Rough figures, taken from calculations and perturbed at random

Calculations on C on O's site next to La on Al's site in α-Al2O3 with approximate HSE06 (remark: C_O–La_Al(+6) may not be converged; C_O–La_Al(+4) may not be converged; the host may rearrange around C_O–La_Al(+4); the host may rearrange around C_O–La_Al(+6)) yield an energy of the +6/+4 transition above the valence band top of 1.63 eV.